Q: What does ML-r²SCAN give for MgNiZr2 intermetallic [Pnma, #62]?
A: The ħω_p is 2.04 eV.

Task: estimate the ML-r²SCAN result for Mn2SiC [P63/mmc].
Answer: ħω_p 2.37 eV